Estimates for ideal, clean interfaces

[ML-r²SCAN+rVV10] ZrGe2(021)/NiGe(101) junction: work of separation = 2.33 J/m^2
[ML-r²SCAN+rVV10] ε-TaN-type TaN(11−20) covered by Sc(0001) (remark: this method has passed no lab check, and failed one on pairs that react): work of separation = 3.94 J/m^2